# Properties predicted by machine learning for real and hypothetical materials

ML-r²SCAN+rVV10 run on PdMo2O7 (Cmcm), (110) surface finished: E_surf = 0.38 J/m^2